ML estimates for materials that may not exist:

With ML-HSE06 + spin-orbit coupling, we obtain for Ge/Si0.96875Sn0.03125 on Si0.875Ge0.125(110) (remark: this method failed a lab check) a valence band discontinuity ΔE_v (positive if higher in Ge) of 0.94 eV.
Calculations on the Au impurity in Ir at T = 400 K with ML-DFT (r2SCAN) yield a free energy of grain boundary segregation of -0.74 eV.
With ML-DFT (r2SCAN), we obtain for a-Si₀.₅₆Y₀.₂₆Al₀.₁₈O₁.₁₂N₀.₄₄ (remark: a learned potential made the glass) a form. energy of -2.61 eV atom⁻¹.
With ML-DFT (r2SCAN), we obtain for RbH₅I₂O₆F₄ (#14) a hole eff. mass of 7.7 m0.